A fitted model's guesses for possibly hypothetical materials.

compound  theory  remark  ideal work of separation (W_sep) [J/m²]
Fm-3m BaF2(110) on P-4m2 AlInAs2(100) [zincblende (110)]  ML-r²SCAN+rVV10  this method failed a lab check  1.05